crystal & space group & theory & N(E$_F$) [per eV per atom] \\
\hline
LaFe4Si2 & Cmmm & ML-r²SCAN & 0.479 \\